Within ML-r2SCAN meta-GGA, sulfoapatite Ba<sub>10</sub>(PO<sub>4</sub>)<sub>6</sub>S is found to have a mean linear CTE at 300 K of 13.1 ×10⁻⁶ K⁻¹.

The (10-12) surface plane of hexagonal Zr<sub>5</sub>Ti<sub>5</sub>Al<sub>2</sub>Ge<sub>6</sub> in P6<sub>3</sub>/mcm was studied in ML-r2SCAN meta-GGA, where its electron work function equals 3.93 eV.

The (311) surface of NiAgNb in Cmmm was studied in ML-r2SCAN meta-GGA, where its E<sub>surf</sub> equals 1.73 J m⁻².

a film of YPd<sub>3</sub> on SiGe(110) was studied in ML-r2SCAN with HSE06 band edges (remark: this method failed a lab check), where its barrier height Φ<sub>Bn</sub> equals 0.73 eV.

Within ML-r2SCAN meta-GGA, the (001) surface of BaSrTi2O6 in P21/c is found to have an E<sub>surf</sub> of 0.90 J m⁻².

Within ML-r2SCAN+rVV10, trigonal BaEu<sub>2</sub>I<sub>6</sub> in P-31m is found to have a static dielectric constant of 6.7.

Within ML-r2SCAN+rVV10 with HSE06 band edges, the rock-salt MgO(100)/rhombohedral RbHoO<sub>2</sub>(10-11) heterointerface, fit 4 (remark: 4f levels left out) is found to have an E<sub>v</sub>(MgO) - E<sub>v</sub>(RbHoO<sub>2</sub>) of -0.06 eV.

Within ML-r2SCAN meta-GGA, trigonal SrZn<sub>2</sub>Sb<sub>2</sub> in P-3m1 is found to have an optical permittivity ε<sub>opt</sub> of 13.4.

Within ML-r2SCAN+U, orthorhombic chromium dioxide (CrO<sub>2</sub>) in Pnma is found to have an ω<sub>p</sub> of 0.98 eV.

Within ML-r2SCAN+rVV10, Ag4Au4Sn in I4/mmm is found to have an ω<sub>p</sub> of 6.82 eV.

Within ML-r2SCAN meta-GGA, amorphous Ti90Al10 oxide (remark: a learned potential made the glass) is found to have a static dielectric constant ε<sub>0</sub> of 28.8.

Within ML-HSE06 hybrid DFT, monoclinic CsSrNbSe<sub>4</sub> in P2<sub>1</sub>/m is found to have an estimated electronic band gap of 2.56 eV.

Within ML-HSE06 hybrid DFT, La4Ti2PoO12 in R-3 is found to have a ΔH<sub>f</sub> of -3.10 eV per atom.

hexagonal Hf<sub>8</sub>Se in P-62m was studied in ML-r2SCAN meta-GGA, where its ω<sub>p</sub> equals 2.42 eV.

Within ML-r2SCAN meta-GGA, a GaW gate on a-HfO<sub>2</sub>, with 2 O/nm² at the interface (remark: a learned potential made the glass; this method failed a lab check) is found to have a Φ<sub>m</sub>,eff of 4.29 eV.

Within ML-r2SCAN meta-GGA, Th6MgCo3Hg2Ge6 in C2 is found to have an estimated electronic band gap of 0.00 eV.

Within ML-r2SCAN meta-GGA, CuAl on CdZnTe2(001) is found to have an energy per unit interface area of 0.96 J m⁻².

Within ML-r2SCAN with HSE06 band edges, N<sub>Ge</sub> in monoclinic copper germanium sulfide (Cu<sub>2</sub>GeS<sub>3</sub>) in Cc (in the growth environment that most promotes this defect) (remark: further charges may be stable) is found to have a midgap formation energy of 3.52 eV.

The (211) surface plane of cubic Ni<sub>2</sub>Mg<sub>3</sub>Pt<sub>3</sub> in Im-3m was studied in ML-r2SCAN meta-GGA, where its E<sub>surf</sub> equals 1.63 J m⁻².

Within ML-r2SCAN+rVV10, non-crystalline tantalum-tellurium-selenium (8 at.% Ta, 67 at.% Te and 25 at.% Se) (remark: a learned potential made the glass) is found to have a density (d) of 5.58 g/cm³.

hexagonal ScCu<sub>2</sub>Zn<sub>9</sub> in P6/mmm was studied in ML-r2SCAN meta-GGA, where its incompressibility equals 104 GPa.

Within ML-r2SCAN meta-GGA, an In<sub>3</sub>Pd gate on a-SiO<sub>2</sub> (remark: a learned potential made the glass; this method failed a lab check) is found to have a Φ<sub>m</sub>,eff of 4.03 eV.

Within ML-r2SCAN+U, neutral Va<sub>O</sub> in monoclinic SrLaMoSbO<sub>6</sub> in Pc (O-rich) is found to have a formation energy of 4.37 eV.

a crystalline V<sub>3</sub>HfN<sub>4</sub> gate on a-Al<sub>2</sub>O<sub>3</sub> was studied in ML-r2SCAN meta-GGA (remark: a learned potential made the glass), where its unrelaxed work of separation equals 1.40 J m⁻².

Mg4HgS5 in R3m was studied in ML-r2SCANh, where its static dielectric constant equals 8.1.

Within ML-r2SCAN with HSE06 band edges, a film of RhO<sub>2</sub> on 6H-SiC(0001) (remark: this method failed a lab check) is found to have a barrier height Φ<sub>Bn</sub> of 1.62 eV.

Neutral Va<sub>Ho</sub> in orthorhombic Zr<sub>3</sub>DyHo<sub>4</sub> in Pmn2<sub>1</sub> (Ho-rich) was studied in ML-r2SCAN meta-GGA, where its formation energy equals 2.16 eV.

Within ML-DFT (PBEsol), rhombohedral Nd<sub>2</sub>Ta<sub>9</sub>Te<sub>16</sub>Mo<sub>3</sub> in R-3 is found to have a resistivity ρ at 300 K of 302 μΩ·cm.

Ni2ScAsO6 in R3 was studied in ML-r2SCAN+U (remark: without LO-TO splitting), where its highest optical phonon frequency at Γ equals 712 1/cm.

Within ML-r2SCAN meta-GGA, tetragonal La<sub>2</sub>MgPd<sub>4</sub>As<sub>3</sub> in P-4m2 is found to have a ΔH<sub>f</sub> of -1.01 eV per atom.

The (010) surface plane of orthorhombic Hf<sub>4</sub>N in Cmce was studied in ML-r2SCAN meta-GGA, where its electron work function equals 3.53 eV.

Within ML-r2SCAN+D3, non-crystalline gallium-germanium-silicon-tellurium-selenium (8 at.% Ga, 30 at.% Ge, 6 at.% Si, 7 at.% Te and 49 at.% Se) (remark: a learned potential made the glass) is found to have an estimated band gap E<sub>g</sub> excluding band-tail states of 1.60 eV.